Estimates for ideal, clean interfaces

1. orthorhombic cobalt monoboride (110) deposited on orthorhombic SrNbO3(010): estimated r2SCAN+rVV10 interface separation energy 2.82 J/m²
2. hexagonal zinc(0001) deposited on cubic MgPd(111): estimated r2SCAN+rVV10 interface separation energy 2.6 J/m²
3. RuAl(110) on TiSi-ended Ti5Si3(10−11) (Mn5Si3 structure): estimated r2SCAN+rVV10 (remark: this method has passed no lab check, and failed one on pairs that react) work of interfacial separation per unit area 3.67 J/m²
4. bcc potassium(110) deposited on orthorhombic copper germanide (100): estimated r2SCAN+rVV10 interface separation energy 1.05 J/m²
5. fcc gold(110) deposited on cubic ZrIr3(100): estimated r2SCAN+rVV10 interface separation energy 3.83 J/m²
6. cubic Mo3Ge(100) deposited on rhombohedral Zr3O(10-11): estimated r2SCAN+rVV10 interface separation energy 3.78 J/m²
7. Pm-3m HoRh(100) on Im-3m Li(100): estimated r2SCAN+rVV10 interface separation energy 2.43 J/m²
8. ε-GaSe(0001) deposited on cubic iron monosilicide (100): estimated r2SCAN+rVV10 interface separation energy 0.83 J/m²
9. orthorhombic potassium peroxide (110) deposited on cubic barium telluride (100): estimated r2SCAN+rVV10 interface separation energy 0.63 J/m²
10. silver(001) on a zinc aluminate (001) (spinel type) substrate: estimated r2SCAN+rVV10 (remark: this method failed a lab check: a work of adhesion's change between two substrates) work of interfacial separation per unit area 0.81 J/m²
11. I4/mcm Ni2B(101) on C2/c LaNbO4(22-1): estimated r2SCAN+rVV10 (remark: this method failed a lab check: work of separation) interface separation energy 1.34 J/m²
12. orthorhombic AuSn4(001) deposited on rutile ruthenium dioxide (100): estimated r2SCAN+rVV10 interface separation energy 1.37 J/m²
13. hexagonal SrPd5(0001) deposited on rhombohedral alumina(0001): estimated r2SCAN+rVV10 (remark: this method failed a lab check: work of separation) interface separation energy 1.69 J/m²
14. rock-salt gadolinium antimonide (100) deposited on CaFe2O4-type strontium yttrium oxide (001): estimated r2SCAN+rVV10 (remark: this method failed a lab check: work of separation) interface separation energy 1.14 J/m²
15. cobalt(0001) on a B-terminated magnesium diboride (0001) (aluminium diboride type) substrate: estimated r2SCAN+rVV10 (remark: this method has passed no lab check, and failed one on pairs that react) work of interfacial separation per unit area 5.24 J/m²
16. trigonal BaMg2As2(10-11) deposited on cubic cadmium selenide (100): estimated r2SCAN+rVV10 interface separation energy 0.74 J/m²